Output of a DFT surrogate for materials that may not exist (not simulated directly):

When samarium triformate [R3m] is calculated with ML-DFT (r2SCAN), the high-frequency dielectric constant is 2.91.